Estimated by a model fitted to DFT

Calculations on vacancy-mediated Sn diffusion in SiC (P63mc) (4H, on C's site, paired with a vacancy of C, charge -1) with surrogate r2SCAN yield a diffusion barrier of 4.87 eV.
Calculations on interstitial Ta diffusion in ZrO2 (P42/nmc) (tetragonal, charge +2) with ML-r2SCAN yield an activation energy for migration of 2.2 eV.